Formula & Space group & Theory & Atomization energy per atom with SOC [eV/atom] \\
\hline
V₄ZnAl & Cmc2₁ & ML-DFT (r2SCAN) & 4.0 \\
Y10MgTa2Al3Zn10 & P63/mmc & ML-DFT (r2SCAN) & 3.5 \\
ThGaSb & Fdd2 & ML-DFT (r2SCAN) & 4.4 \\
Ag₃PtZn₄ & I4/mmm & ML-DFT (r2SCAN) & 2.6 \\
Ir₂MnIn & Fm-3m & ML-DFT (r2SCAN) & 4.8 \\
Sr₁₅GeBi₉P & P6₃/mcm & ML-r2SCAN+rVV10 & 3.2 \\
Zr₂SbS & R3m & ML-DFT (r2SCAN) & 5.3 \\
Ti₂Ta₂WC₅ & R3m & ML-DFT (r2SCAN) & 7.6 \\
FeCoNiPt₆ & Pmmm & ML-DFT (r2SCAN) & 5.2 \\
K2TlBiF8 & R3m & ML-DFT (r2SCAN) & 3.5 \\
LaIrP₄ & Cmcm & ML-DFT (r2SCAN) & 5.0 \\
Bi2TeSe6 & C2/m & ML-r2SCAN+rVV10 & 2.6 \\